Learned estimates of DFT results.

Rb3K5H8 (R-3m) | ML-DFT-r2SCAN (remark: without LO-TO splitting) | ω_max(Γ): 853 cm⁻¹
melt-quenched amorphous 81.3TiO2-7Ta2O5-11.8GeO2 (mol%) | ML-r2SCAN+rVV10 (remark: a learned potential made the glass) | elastic modulus: 109 GPa
ZrCuIn (F-43m), neutral vacancy on the copper sublattice (V_Cu), Cu-rich | ML-DFT-PBEsol | E_form: 1.86 eV
Cd8Y4CuW3O24 (I4/mmm) | ML-r2SCAN+U | ΔHf: -2.26 eV atom⁻¹
PbMg8Cd7O16 (P-1) | ML-DFT-r2SCAN | estimated VBM–CBM gap: 1.27 eV
melt-quenched amorphous 75.6HfO2-11.1Y2O3-13.3SiO2 (mol%) | ML-r2SCAN+rVV10 (remark: a learned potential made the glass) | E_form: -3.68 eV atom⁻¹
AuTcNi4 (P21/m) | ML-DFT-r2SCAN | K0: 219 GPa
melt-quenched amorphous 70.9La2O3-29.1TiO2 (mol%) | ML-r2SCAN+rVV10 (remark: a learned potential made the glass) | E_form: -3.67 eV atom⁻¹
bcc Sr, neutral monovacancy (V_Sr), Sr-rich | ML-DFT-r2SCAN | E_form: 1.05 eV
CdSe (P63/mmc) | ML-DFT-r2SCAN | ΔHf: -0.61 eV atom⁻¹
melt-quenched amorphous 48.3Ta2O5-18.3Nb2O5-33.3TiO2 (mol%) | ML-DFT-r2SCAN (remark: a learned potential made the glass) | static dielectric constant ε0: 21.7
OsSb2Se (P21/c), (001) facet | ML-DFT-r2SCAN | DFT-r2SCAN adsorption energy of atomic hydrogen: -0.48 eV
PrPdIn4 (Cmcm), neutral vacancy on the praseodymium sublattice (V_Pr), Pr-rich | ML-DFT-r2SCAN | E_form: 2.74 eV
TlIn3O6 (R-3) | ML-DFT-r2SCAN | ΔHf: -1.55 eV atom⁻¹
Rb2Dy3GeH6Br7 (P23) | ML-DFT-HSE06 (remark: 4f levels left out) | estimated VBM–CBM gap: 4.36 eV
melt-quenched amorphous Ge41Ga3Te56 | ML-DFT-HSE06 (remark: a learned potential made the glass) | estimated electronic gap not counting tail states: 1.22 eV